Estimated by a model fitted to DFT

R-3m RbHoSe2(0001) on Fm-3m MgO(100) | estimated r²SCAN+rVV10 | ideal work of separation (W_sep) 0.2 J/m²
hexagonal BaAgP(10-10) with a chalcopyrite-type CuPN2(101) overlayer | estimated r²SCAN+rVV10 | ideal work of separation (W_sep) 1.9 J/m²
silicon carbide (111)B [F-43m] with a hexagonal gallium nitride (0001)A overlayer | estimated r²SCAN+rVV10 | ideal work of separation (W_sep) 7.1 J/m²
antifluorite potassium sulfide (110) with a rhombohedral antimony telluride (0001) overlayer | estimated r²SCAN+rVV10 | ideal work of separation (W_sep) 0.3 J/m²
cubic rubidium bromide (100) with a cubic hafnium nitride (100) overlayer | estimated r²SCAN+rVV10 (remark: this method failed a lab check: work of separation) | ideal work of separation (W_sep) 0.4 J/m²
P-3m1 SiTe2(0001) on P63mc MoN(11-20) | estimated r²SCAN+rVV10 | ideal work of separation (W_sep) 1.6 J/m²
cubic lanthanum tristannide (110) with a fluorite-type praseodymium dihydride (110) overlayer | estimated r²SCAN+rVV10 | ideal work of separation (W_sep) 1.3 J/m²
tetragonal titanium trialuminide (101) with a tetragonal Hf2Ge(112) overlayer | estimated r²SCAN+rVV10 | ideal work of separation (W_sep) 3.4 J/m²
P42/mnm MoO2(101) on Pnma BaCu2S2(001) | estimated r²SCAN+rVV10 (remark: this method failed a lab check: work of separation) | ideal work of separation (W_sep) 1.1 J/m²
fcc silver(111) with a hexagonal YCu5(10-10) overlayer | estimated r²SCAN+rVV10 | ideal work of separation (W_sep) 2.4 J/m²
orthorhombic niobium monoboride (001) with an orthorhombic FeAl6(100) overlayer | estimated r²SCAN+rVV10 | ideal work of separation (W_sep) 3.8 J/m²
cubic copper tantalum sulfide (100) with an orthorhombic zirconium digermanide (010) overlayer | estimated r²SCAN+rVV10 (remark: this method failed a lab check: work of separation) | ideal work of separation (W_sep) 1.4 J/m²